formula  symmetry  case  method  remark  result
Mg2ZnTe3 (magnesium zinc telluride)  Cc  Zn_Te  ML-DD-RSH-CAM  further charges may be stable  (+/0) level relative to the valence band maximum 1.7 eV
Rb3Cr9Bi2Se10S2  P63/m  -  ML-DFT-r2SCAN  -  effective mass of a hole (m*_h) 7 m_0